A fitted model's guesses for possibly hypothetical materials (not first-principles results):

Calculations on Ca3MgTe4 (P63/mmc, no. 194) (at 300 K) with ML-r2SCAN+rVV10 yield a κ_lat without phonon-isotope scattering of 2.6 W/(m·K). With ML-r2SCAN+rVV10, we obtain for FrBaNbS4 (Cmcm) (temperature: 300) an isotopically pure average lattice thermal conductivity at room temperature (r2SCAN, BTE) of 0.6 W/(m·K).